Y2FeTe6 in Amm2 / ML-r2SCAN+rVV10 / predicted bandgap energy 0.00 eV
amorphous Si91Al9 oxide / ML-r2SCAN (remark: a learned potential made the glass) / static dielectric constant 3.96
RbAuMnO3 in Imma, orthorhombic / ML-HSE06 / formation enthalpy -1.22 eV per atom
Y2O3(110) with a Sb(0001) overlayer / ML-r2SCAN+rVV10 with HSE06 band edges / Schottky barrier height for electrons 3.21 eV
La2Hf2Zr2Ti4GeO21 in C2/m, monoclinic / ML-r2SCAN / hole effective mass 3.4 m_e
Pu3ZrAl2Au6 in P-3m1 / ML-PBEsol with spin–orbit coupling / bulk resistivity at room temperature 127 uOhm cm
Li3PoO3(OH) in P21/m, monoclinic / ML-r2SCAN+rVV10 / electron band mass 1.47 m_e
TiCu2Pt3S9 in I41/amd, tetragonal / ML-r2SCAN and r2SCAN+rVV10 / static relative permittivity 17.8
AlTc gate electrode on Al2O3 / ML-r2SCAN (remark: a learned potential made the glass; this method failed a lab check) / effective metal work function 3.95 eV
In0.875Ga0.125As0.4375P0.5625/In0.375Ga0.625As0.9375P0.0625 heterojunction, (001) orientation, at the in-plane lattice constant of InP / ML-HSE06 with spin–orbit coupling (remark: this method failed a lab check) / valence band offset ΔE_v (positive if lower in the second layer) -0.23 eV
BaAg2TiSe3S in P1, triclinic / ML-r2SCAN and r2SCAN+rVV10 / static relative permittivity 14.4
monolayer SnS2 on PtTe2 / ML-r2SCAN+rVV10 / unrelaxed work of separation W_sep 0.26 J/m^2